{"formula": "LaNi4In6", "sg": "I-42m", "xc": "ML-r2SCAN meta-GGA", "ħω_p [eV]": 2.43}
{"formula": "Ru2SnAs", "sg": "Pmmn, No. 59", "xc": "ML-r2SCAN meta-GGA", "ħω_p [eV]": 3.99}
{"formula": "Al2RhSe5", "sg": "C2/m", "xc": "ML-r2SCAN+rVV10", "ħω_p [eV]": 1.81}
{"formula": "YZr2GeSb2", "sg": "I4/mmm, No. 139", "xc": "ML-r2SCAN meta-GGA", "ħω_p [eV]": 3.48}
{"formula": "La3Pd3Ag", "sg": "C2/m, No. 12", "xc": "ML-r2SCAN meta-GGA", "ħω_p [eV]": 2.71}
{"formula": "La2ReGa", "sg": "P2/m, No. 10", "xc": "ML-r2SCAN meta-GGA", "ħω_p [eV]": 2.92}
{"formula": "Nb2Ru5AgB2", "sg": "P4/mbm", "xc": "ML-r2SCAN meta-GGA", "ħω_p [eV]": 3.44}
{"formula": "Sc9Zn6Co2Ni", "sg": "P4/mmm, No. 123", "xc": "ML-r2SCAN meta-GGA", "ħω_p [eV]": 3.76}
{"formula": "Ba2CuSiNi2", "sg": "F-43m, No. 216", "xc": "ML-r2SCAN meta-GGA", "ħω_p [eV]": 3.58}
{"formula": "Ba10MgIn4Cu4", "sg": "R-3m, No. 166", "xc": "ML-r2SCAN meta-GGA", "ħω_p [eV]": 1.77}
{"formula": "Ca3Ti2TaN6", "sg": "C2/m, No. 12", "xc": "ML-r2SCAN meta-GGA", "ħω_p [eV]": 3.56}
{"formula": "Ti2NbAl5", "sg": "P4/mbm, No. 127", "xc": "ML-r2SCAN meta-GGA", "ħω_p [eV]": 3.45}
{"formula": "Si6IrIn", "sg": "Pm-3, No. 200", "xc": "ML-r2SCAN meta-GGA", "ħω_p [eV]": 3.46}
{"formula": "V12AuGa3", "sg": "Pmmm", "xc": "ML-r2SCAN meta-GGA", "ħω_p [eV]": 1.73}
{"formula": "yttrium palladium borocarbide", "sg": "I4/mmm, No. 139", "xc": "ML-r2SCAN meta-GGA", "ħω_p [eV]": 5.04}
{"formula": "TiNbSnB", "sg": "P-6m2, No. 187", "xc": "ML-r2SCAN meta-GGA", "ħω_p [eV]": 3.63}